Within ML-r2SCAN+rVV10 shifted to the HSE06 gap, C12H9ClO (Pm) is found to have a photon energy at which the direct absorption coefficient reaches 10 μm⁻¹ of 3.5 eV.
Mo2TlLa7O16 (R-3m) was studied in ML-r2SCAN+U shifted to the HSE06 gap, where its photon energy at which the direct absorption coefficient reaches 10 μm⁻¹ equals 3.3 eV.
Na2Al2ThS4 (C2/m) was studied in ML-r2SCAN shifted to the HSE06 gap, where its photon energy at which the direct absorption coefficient reaches 10 μm⁻¹ equals 2.2 eV.
ordered Ba0.5Sr0.5Li2MgCl6 (P2_1) was studied in ML-r2SCAN shifted to the HSE06 gap + SOC, where its photon energy at which the direct absorption coefficient reaches 10 μm⁻¹ equals 7.2 eV.
CaB2S4 (P2_1/c) was studied in ML-r2SCAN shifted to the HSE06 gap, where its photon energy at which the direct absorption coefficient reaches 10 μm⁻¹ equals 4.6 eV.
RhTb7Br12 (R-3) was studied in ML-r2SCAN+rVV10 shifted to the HSE06 gap, where its photon energy at which the direct absorption coefficient reaches 10 μm⁻¹ equals 0.8 eV.
Within ML-r2SCAN shifted to the HSE06 gap, Co2CeSr2S5 (C2/m) is found to have a photon energy at which the direct absorption coefficient reaches 10 μm⁻¹ of 2.1 eV.
Within ML-r2SCAN+rVV10 shifted to the HSE06 gap, Bi4Tl4UAmO12 (C2/m) is found to have a photon energy at which the direct absorption coefficient reaches 10 μm⁻¹ of 3.7 eV.
H24PbC17SeN3O8 (P-1) was studied in ML-r2SCAN+rVV10 shifted to the HSE06 gap, where its photon energy at which the direct absorption coefficient reaches 10 μm⁻¹ equals 4.2 eV.
VCrCsI6 (P312) was studied in ML-r2SCAN+U shifted to the HSE06 gap, where its photon energy at which the direct absorption coefficient reaches 10 μm⁻¹ equals 2.0 eV.
BaSSiH (P3m1) was studied in ML-r2SCAN shifted to the HSE06 gap, where its photon energy at which the direct absorption coefficient reaches 10 μm⁻¹ equals 2.5 eV.
SnAg2CdSe3S (P-1) was studied in ML-r2SCAN+rVV10 shifted to the HSE06 gap, where its photon energy at which the direct absorption coefficient reaches 10 μm⁻¹ equals 2.2 eV.
Within ML-r2SCAN+U shifted to the HSE06 gap, ScAg3GeO5 (R-3m) is found to have a photon energy at which the direct absorption coefficient reaches 10 μm⁻¹ of 3.9 eV.
PtCuNaO4 (P-31m) was studied in ML-r2SCAN shifted to the HSE06 gap, where its photon energy at which the direct absorption coefficient reaches 10 μm⁻¹ equals 1.8 eV.
Within ML-r2SCAN+rVV10 shifted to the HSE06 gap, Cu3K3As2 (R-3m) is found to have a photon energy at which the direct absorption coefficient reaches 10 μm⁻¹ of 2.5 eV.
TiAg2TlCl6 (P-1) was studied in ML-r2SCAN+U+rVV10 shifted to the HSE06 gap, where its photon energy at which the direct absorption coefficient reaches 10 μm⁻¹ equals 4.1 eV.
Na2CaGeF8 (P2/m) was studied in ML-r2SCAN shifted to the HSE06 gap, where its photon energy at which the direct absorption coefficient reaches 10 μm⁻¹ equals 9.1 eV.
AgTlTcBr6 (P-31c) was studied in ML-r2SCAN+rVV10 shifted to the HSE06 gap, where its photon energy at which the direct absorption coefficient reaches 10 μm⁻¹ equals 2.1 eV.
Within ML-r2SCAN+rVV10 shifted to the HSE06 gap, RhBa8P3I4 (Pbcn) is found to have a photon energy at which the direct absorption coefficient reaches 10 μm⁻¹ of 2.1 eV.
Pb4H8MgCl2N8 (P2_1/c) was studied in ML-r2SCAN+rVV10 shifted to the HSE06 gap, where its photon energy at which the direct absorption coefficient reaches 10 μm⁻¹ equals 3.9 eV.
C10H6N2S2 (P-1) was studied in ML-r2SCAN+rVV10 shifted to the HSE06 gap, where its photon energy at which the direct absorption coefficient reaches 10 μm⁻¹ equals 3.3 eV.
Cd3SnO4 (Pmn21) was studied in ML-r2SCAN shifted to the HSE06 gap, where its photon energy at which the direct absorption coefficient reaches 10 μm⁻¹ equals 1.9 eV.
Within ML-r2SCAN+rVV10 shifted to the HSE06 gap, AsSeCl (P3m1) is found to have a photon energy at which the direct absorption coefficient reaches 10 μm⁻¹ of 2.6 eV.
Cu3VK3PO8 (Pnma) was studied in ML-r2SCAN shifted to the HSE06 gap, where its photon energy at which the direct absorption coefficient reaches 10 μm⁻¹ equals 3.6 eV.
C8H8BrNO6 (P-1) was studied in ML-r2SCAN+rVV10 shifted to the HSE06 gap, where its photon energy at which the direct absorption coefficient reaches 10 μm⁻¹ equals 4.0 eV.
Within ML-r2SCAN+U shifted to the HSE06 gap, ordered K2.25Li0.75UO4 (P-1) is found to have a photon energy at which the direct absorption coefficient reaches 10 μm⁻¹ of 5.5 eV.
Within ML-r2SCAN+rVV10 shifted to the HSE06 gap, C14H9TlN2O10 (P-1) is found to have a photon energy at which the direct absorption coefficient reaches 10 μm⁻¹ of 3.8 eV.
C2H14N2Tb2O16S4 (P2_1/c) was studied in ML-r2SCAN+rVV10 shifted to the HSE06 gap, where its photon energy at which the direct absorption coefficient reaches 10 μm⁻¹ equals 7.8 eV.
IrAg3Br6 (P2_1/c) was studied in ML-r2SCAN shifted to the HSE06 gap, where its photon energy at which the direct absorption coefficient reaches 10 μm⁻¹ equals 3.2 eV.
VBeCsS3 (P2_1/m) was studied in ML-r2SCAN+rVV10 shifted to the HSE06 gap, where its photon energy at which the direct absorption coefficient reaches 10 μm⁻¹ equals 1.9 eV.
Within ML-r2SCAN+rVV10 shifted to the HSE06 gap, C12H8CoN2O6 (C2/c) is found to have a photon energy at which the direct absorption coefficient reaches 10 μm⁻¹ of 3.9 eV.
Within ML-r2SCAN shifted to the HSE06 gap, CuTbB5O10 (Ibam) is found to have a photon energy at which the direct absorption coefficient reaches 10 μm⁻¹ of 6.4 eV.